# A fitted model's guesses for materials that may not exist (not calculations)

With an ML model of a learned potential, we obtain for amorphous silicon yttrium lanthanum oxynitride (Si0.46Y0.39La0.15O1.323N0.271) a dens. of 4.36 g/cm³.
Calculations on ML BiOI on a Tl (0001) electrode with ML-r2SCAN+rVV10 yield an unrelaxed interfacial cleavage energy of 0.36 J m-2.
With ML-r2SCAN+rVV10, we obtain for amorphous Sc0.64Si0.26As0.1 (remark: a learned potential made the glass) a dens. of 3.46 g/cm³.
Calculations on amorphous Zr30Sr26Lu24B20 oxide with ML-r2SCAN with HSE06's shift (remark: a learned potential made the glass; this method failed a lab check) yield a predicted Tauc band gap of 5.34 eV.
Calculations on In0.3125Al0.6875As0.8125Sb0.1875/InP on a (001) InP substrate with ML-HSE06 with spin–orbit coupling (remark: this method failed a lab check) yield a conduction band offset of the second layer with respect to the first layer of -0.50 eV.
With ML-HSE06 on a learned potential's paths, we obtain for Te migration by the vacancy mechanism in BeTe (space group F-43m) (charge: -2, path: the easiest) a migration barrier of 2.37 eV.
Calculations on InMgPTe (space group R3m) with ML-r2SCAN+rVV10 yield a bulk modulus K of 52 GPa.
Calculations on ordered Mg0.5Cd0.5Te (space group I-42d) with ML-r2SCAN+rVV10 yield an effective mass of electrons of 0.165 mₑ.